Estimates for ideal, clean interfaces

surrogate r2SCAN+rVV10 predicts that Fd-3m LaRh2(111) on P63/mmc Cd(0001) has an ideal work of separation (W_sep) of 2.25 J m⁻².
surrogate r2SCAN+rVV10 predicts that rhombohedral germanium telluride (11-20) on a SrCaSi(100) substrate has an ideal work of separation (W_sep) of 1.24 J m⁻².
surrogate r2SCAN+rVV10 predicts that TmAu(110) on a thorium dioxide (110) substrate (remark: this method failed a lab check: work of separation) has an ideal work of separation (W_sep) of 1.58 J m⁻².
surrogate r2SCAN+rVV10 gives Fm-3m Ag(100) on Pm-3m TmMg(100) an ideal work of separation (W_sep) of 2.36 J m⁻².
surrogate r2SCAN+rVV10 predicts that magnesium silicide (111) on a trigonal praseodymium(III) oxide (01-11) substrate has an ideal work of separation (W_sep) of 1.04 J m⁻².
surrogate r2SCAN+rVV10 predicts that YAg(100) on a silver(110) substrate has an ideal work of separation (W_sep) of 2.48 J m⁻².
surrogate r2SCAN+rVV10 predicts that zirconium silicon sulfide (001) on a scandium monoselenide (100) substrate has an ideal work of separation (W_sep) of 0.8 J m⁻².
surrogate r2SCAN+rVV10 predicts that Pm-3m VRh3(100) on P63/mmc NiAs(10-10) has an ideal work of separation (W_sep) of 3.33 J m⁻².
surrogate r2SCAN+rVV10 gives P63/mmc Ti(10-11) on Pca21 ZrO2(110) (remark: this method failed a lab check: work of separation) an ideal work of separation (W_sep) of 3.17 J m⁻².
surrogate r2SCAN+rVV10 predicts that I4/mmm ZrH2(101) on P6/mmm VB2(10-12) has an ideal work of separation (W_sep) of 3.35 J m⁻².
surrogate r2SCAN+rVV10 gives aluminum(111) on an erbium arsenide (100) substrate an ideal work of separation (W_sep) of 1.12 J m⁻².
surrogate r2SCAN+rVV10 gives Immm Nb3B4(001) on R-3m KNdS2(0001) (remark: this method failed a lab check: work of separation) an ideal work of separation (W_sep) of 0.44 J m⁻².